Estimates, from a fitted model

For each compound: ML-estimated hardness [GPa]; ML-estimated bulk modulus K [GPa]
CrNiReGe is 6.2 216
Ni0.89Zn0.11 (Fm-3m) is 2.34 178
SiNiO3 (R-3c) is 10.6 175
Ag3NbSO3 is 2.15 57
Y3TaIr8 is 7.8 227
Sr4TbB3O10 is 5.8 81
Hf2SnGe (P63/mmc) is 4.06 128
In2PtO5 is 8.5 198
Ag2BiSbS4 is 0.88 37.8
CrMgFeAlNi is 5.2 116
YTc12 (Fm-3m) is 6.8 256
Bi4O3 is 1.84 69
HfMg5Tl2 is 1.93 54
ZrZnSi is 7.4 123
Ti0.5C0.5O2 is 5.5 55
AlNi2 is 5.5 172